Surrogate-model predictions

crystal	theory	remark	work of separation [J m-2]
Mo₅Ge₃ (101) [I4/mcm] covered by Zr₂InN (0001) [P6₃/mmc]	estimated r²SCAN+rVV10	-	4.11
Ni₂In₃ (0001) [P3̄m1] covered by Ti₆O (0001) [P3̄1c]	estimated r²SCAN+rVV10	-	3.15
Pm-3m ScRh3(100) on Cc Ga2Se3(010)	estimated r²SCAN+rVV10	this method failed a lab check: work of separation	2.45
ZrSi (010) [Cmcm] covered by Ru (101̄1) [P6₃/mmc]	estimated r²SCAN+rVV10	-	4.71